Estimates for ideal, clean interfaces

Within estimated r2SCAN+rVV10, Fm-3m SrO(100) on Pnma InSbS3(001) is found to have a work of separation of 0.46 J/m^2.
Within estimated r2SCAN+rVV10, a Ca3WO6(001)/BeTe(100) stack is found to have a work of separation of 2.1 J/m^2.